All results below come from a machine-learned surrogate that estimates what the named method would give; none is a calculation or measurement. Some random noise has been added.

Here the interfacial work of separation for the Bi(0001)/Mo-ended MoB2(0001) (rhombohedral MoB2 structure) boundary decorated with B at a dose of 1.2e15 cm^-2 (remark: this method has passed no lab check, and failed one on pairs that react) is given by ML-r2SCAN+rVV10 as about 1.2 J/m2.
The ML-r2SCAN+rVV10 work of separation (relaxed separated slabs minus the joined interface, per unit area, with the impurity on its preferred side) for Ag(111)/Mn5Si3-type Ti5Si3(10-10) with F at 11.9 atoms per nm² between film and substrate (remark: this method has passed no lab check, and failed one on pairs that react) is 0.6 J/m².
According to ML-HSE06, the pair binding energy (neutral charge states, negative if unbound) for substitutional Sc on the Ge site and an extra Fe atom between lattice sites side by side in SiGe equals about 2.0 eV.
Based on ML-HSE06, the binding energy for a pair of adjacent defects in SiGe (F-43m) comprising the Ba-on-Si substitution and a single Mn atom replacing Si (remark: all defects neutral) is estimated at 1.07 eV.
Within ML-HSE06, the binding energy for substitutional Ba on the Si site and substitutional Hf on the Si site in adjacent positions in the SiGe lattice (remark: all defects neutral) comes to 1.3 eV.
ML-HSE06 puts the attachment energy (one extra neutral interstitial joining a neutral cluster, positive if bound) for the vacancy-dopant cluster Se2V in germanium after capturing the Zr interstitial at 2.8 eV.
According to ML-HSE06, the association energy (energy released on pairing, with all species neutral) for the nearest-neighbour pair of an adsorbed Al atom and Si on the S sublattice in monolayer WS2 equals 2.5 eV.
Modelling Rh(111) on olivine-type BeAl2O4(100) with a sheet density of 1.0e15 H atoms per cm² between them (remark: this method failed a lab check: a work of adhesion's change between two substrates) with ML-r2SCAN+rVV10, one finds that the relaxed separation work (lower of the values for leaving the impurity on the film or on the substrate) is 1.40 J/m2.
For the 1NN complex of vanadium occupying one Ge site with the Li_i defect in SiGe, ordered as zinc blende (the real alloy is random), the ML-HSE06 pair binding strength (energy by which the neutral pair lies below its separate neutral constituents) is 1.0 eV.
The ML-r2SCAN+rVV10 number for the relaxed separation energy per unit area of the Ga(010)/Y2O3(110) (bixbyite structure) interface after the addition of 1.12 ML of H (remark: this method failed a lab check: a work of adhesion's change between two substrates) is 0.9 J/m².
The value we adopt for the ML-r2SCAN+rVV10 work of separation of Be(0001) on Nb-ended aluminium diboride-type NbB2(0001) with 6.9 atoms/nm² of O where the two meet (remark: this method has passed no lab check, and failed one on pairs that react) is 2.5 J/m2.
